# Properties predicted by machine learning for real and hypothetical materials

ML-r²SCAN gives the Ti–Ho antisite pair in triclinic Yb$_3$HoMg$_2$Ti$_2$O$_{12}$ in #2 (charge: 0) an antisite pair formation energy (nearby sites) of 1.52 eV.

ML-r²SCAN predicts that the Rh–Pt antisite pair in monoclinic Ca$_{12}$AgPt$_{12}$Rh$_{10}$Au in #12 (charge: 0) has an antisite pair formation energy (nearby sites) of -0.20 eV.

ML-r²SCAN predicts that the Ge–Nb antisite pair in hexagonal GeNb$_3$Se$_6$ in #193 (charge: 0) has an antisite pair formation energy (nearby sites) of 2.63 eV.

ML-r²SCAN predicts that the Mo–Te antisite pair in hexagonal Mo$_2$Te$_3$ in #193 (charge: 0) has an antisite pair formation energy (nearby sites) of 5.67 eV.

ML-r²SCAN predicts that the Be–Ge antisite pair in monoclinic ordered BeGeAs$_{1.5}$Sb$_{0.5}$ in #5 (charge: 0) has an antisite pair formation energy (nearby sites) of 0.77 eV.

ML-r²SCAN+rVV10 gives the S–Te antisite pair in triclinic ordered Sb$_2$Te$_{0.75}$S$_{2.25}$ in #2 (charge: 0) an antisite pair formation energy (nearby sites) of -0.07 eV.

ML-r²SCAN gives the Ta–Sr antisite pair in monoclinic SrTaF$_7$ in #11 (charge: 0) an antisite pair formation energy (nearby sites) of 4.88 eV.

ML-r²SCAN predicts that the Ni–W antisite pair in trigonal W$_2$Ni$_{12}$P$_7$ in #162 (charge: 0) has an antisite pair formation energy (nearby sites) of 1.50 eV.

ML-r²SCAN predicts that the Al–Ti antisite pair in tetragonal Ti$_2$AlGe in #129 (charge: 0) has an antisite pair formation energy (nearby sites) of 1.24 eV.

ML-r²SCAN gives the Sn–Ti antisite pair in cubic Ba$_2$SnTiO$_6$ in #225 (charge: 0) an antisite pair formation energy (nearby sites) of 0.17 eV.

ML-r²SCAN+rVV10 predicts that the Ge–Ba antisite pair in rhombohedral GeBa$_2$Te$_4$ in #166 (charge: 0) has an antisite pair formation energy (nearby sites) of 1.96 eV.

ML-r²SCAN gives the Al–Ga antisite pair in tetragonal ordered Ga$_{0.5}$Al$_{0.5}$P in #122 (charge: 0) an antisite pair formation energy (nearby sites) of 0.05 eV.